Estimated by a model fitted to DFT

Calculations on Te on C's site next to interstitial Cl in 4H-SiC with estimated HSE06 yield a E_B (neutral) of 1.54 eV.

Calculations on a complex of substitutional C on the Hf sublattice and an I atom occupying an O site in polar orthorhombic HfO2 with surrogate HSE06 yield a binding energy (positive if they attract) (between neutral defects) of 3.32 eV.